Estimates, from a fitted model

# ML-estimated melting temperature [kelvin]; ML-estimated isotropic shear modulus [GPa]
Co2Fe9 = 1700 78
Ba2SiSe3S = 1500 16.7
MgSb = 1000 23.4
LiSb = 800 14.7
Pr2Dy6P2S17 = 1600 32.5
HfCdSn = 1500 47.3
CoSbCl7 = 480 7.7
ZrNi4Mo = 1600 79
Rb4PbS4 = 890 7.3
Rb3CuBr5 = 740 5.5
Ho2Se3 (holmium(III) selenide) = 1900 29.1
Y5Se6 (C2/m) = 2100 34.7
CoI3 = 560 8.1
Sm5Nb3Sn3Rh3 = 1600 41.1
SiSnS3 = 940 14.9
NdAsI6 = 660 7.4
KSi13 (Fm-3c) = 1300 51
Eu2Al2S5 = 1600 25.6
Mn2Co3S10 = 1300 64
ScH6Fe2Cl3 = 670 15.5
AgCoS2 (Pna2_1) = 1200 24.2
Na3ScN6 = 880 26.1
BaNiC2 = 1500 29.6
Mo(IO)2 = 740 12.4